Estimated by a model fitted to DFT

Crystal; Theory; Work of separation [J/m2]
YGa₂(101̄1)/ErMg(110) stack; estimated r2SCAN+rVV10; 2.2